ML-r²SCAN+rVV10 gives amorphous Zn45Si28P27 oxide (remark: a learned potential made the glass) a modulus of elasticity of 63 GPa.

ML-r²SCAN+rVV10 gives amorphous Si65B35 oxynitride with 31% N (remark: a learned potential made the glass) a modulus of elasticity of 88 GPa.

ML-r²SCAN+rVV10 gives Si0.66Al0.25La0.09O1.156N0.449 glass (remark: a learned potential made the glass) a modulus of elasticity of 121 GPa.

ML-r²SCAN+rVV10 gives Ga9S91 glass (at.%) (remark: a learned potential made the glass) a modulus of elasticity of 12.6 GPa.

ML-r²SCAN+rVV10 gives As23Sb25Se52 glass (at.%) (remark: a learned potential made the glass) a modulus of elasticity of 18.3 GPa.

ML-r²SCAN+rVV10 predicts that amorphous Co65Mg19Ni16 oxide (remark: a learned potential made the glass) has a modulus of elasticity of 110 GPa.

ML-r²SCAN+rVV10 predicts that (SiO2)0.71(Sc2O3)0.206(Y2O3)0.084 glass (remark: a learned potential made the glass) has a modulus of elasticity of 88 GPa.

ML-r²SCAN+rVV10 predicts that (SnO2)0.391(ZnO)0.268(In2O3)0.117(SiO2)0.223 glass (remark: a learned potential made the glass) has a modulus of elasticity of 103 GPa.

ML-r²SCAN+rVV10 gives Ge58Sb27Se15 glass (at.%) (remark: a learned potential made the glass) a modulus of elasticity of 49.6 GPa.

ML-r²SCAN+rVV10 gives amorphous B51Al30Ti19 oxide (remark: a learned potential made the glass) a modulus of elasticity of 76 GPa.

ML-r2SCAN gives non-crystalline Ni63Fe26Si11 (at.%) (remark: a learned potential made the glass; the modulus is about 15% above a fully relaxed glass's) a modulus of elasticity of 134 GPa.

ML-r²SCAN+rVV10 gives Si0.76Ge0.15Ti0.09O1.455N0.364 glass (remark: a learned potential made the glass) a modulus of elasticity of 89 GPa.

ML-r2SCAN predicts that Y75Cu6N19 glass (at.%) (remark: a learned potential made the glass; the modulus is about 15% above a fully relaxed glass's) has a modulus of elasticity of 53 GPa.

ML-r²SCAN+rVV10 gives (TeO2)0.55(BaO)0.41(WO3)0.04 glass (remark: a learned potential made the glass) a modulus of elasticity of 32.3 GPa.

ML-r2SCAN gives Co35W11B54 glass (at.%) (remark: a learned potential made the glass; the modulus is about 15% above a fully relaxed glass's) a modulus of elasticity of 243 GPa.

ML-r²SCAN+rVV10 predicts that Si0.63Sr0.3Al0.07O0.498N0.778 glass (remark: a learned potential made the glass) has a modulus of elasticity of 115 GPa.

ML-r²SCAN+rVV10 gives (Y2O3)0.42(Al2O3)0.4(La2O3)0.18 glass (remark: a learned potential made the glass) a modulus of elasticity of 108 GPa.

ML-r²SCAN+rVV10 gives (Sc2O3)0.613(SiO2)0.387 glass (remark: a learned potential made the glass) a modulus of elasticity of 118 GPa.

ML-r²SCAN+rVV10 gives (SiO2)0.746(SrO)0.218(B2O3)0.036 glass (remark: a learned potential made the glass) a modulus of elasticity of 58 GPa.

ML-r²SCAN+rVV10 gives Ni62Se15O5H18 glass (at.%, 2.360 g/cc) (remark: a learned potential made the glass) a modulus of elasticity of 107 GPa.

ML-r²SCAN+rVV10 gives Ge38Sb9Te45Se8 glass (at.%) (remark: a learned potential made the glass) a modulus of elasticity of 26.3 GPa.

ML-r²SCAN+rVV10 predicts that (TiO2)0.77(MgO)0.23 glass (remark: a learned potential made the glass) has a modulus of elasticity of 124 GPa.

ML-r²SCAN+rVV10 predicts that In24As31S45 glass (at.%) (remark: a learned potential made the glass) has a modulus of elasticity of 32.9 GPa.

ML-r²SCAN+rVV10 gives amorphous Hf53Nb31Si16 oxide (remark: a learned potential made the glass) a modulus of elasticity of 104 GPa.

ML-r2SCAN gives non-crystalline Fe73Bi6B21 (at.%) (remark: a learned potential made the glass; the modulus is about 15% above a fully relaxed glass's) a modulus of elasticity of 143 GPa.

ML-r²SCAN+rVV10 gives Si72N16C7H5 glass (2.348 g/cc) (remark: a learned potential made the glass) a modulus of elasticity of 128 GPa.

ML-r²SCAN+rVV10 predicts that (GeO2)0.46(SiO2)0.37(TiO2)0.17 glass (remark: a learned potential made the glass) has a modulus of elasticity of 52.5 GPa.

ML-r²SCAN+rVV10 predicts that amorphous Si52Zr33Pd15 oxide (remark: a learned potential made the glass) has a modulus of elasticity of 76 GPa.

ML-r²SCAN+rVV10 gives (In2O3)0.46(SnO2)0.292(SiO2)0.248 glass (remark: a learned potential made the glass) a modulus of elasticity of 103 GPa.

ML-r²SCAN+rVV10 predicts that (SiO2)0.646(BaO)0.312(Al2O3)0.042 glass (remark: a learned potential made the glass) has a modulus of elasticity of 56 GPa.

ML-r²SCAN+rVV10 gives amorphous Hf53Mo39Lu8 oxide (remark: a learned potential made the glass) a modulus of elasticity of 88 GPa.

ML-r²SCAN+rVV10 predicts that amorphous Si8In4Te78S10 (remark: a learned potential made the glass) has a modulus of elasticity of 18.9 GPa.